trigonal CdMg2AsP (P-3m1) | ML-HSE06 with spin-orbit coupling where it matters, averaged at 300 K, over all directions | average hole effective mass (HSE06) 0.46 mₑ
single-layer WSSe (S side down)/purple plague (111) interface | ML-r2SCAN+rVV10 | unrelaxed work of adhesion 0.59 J m-2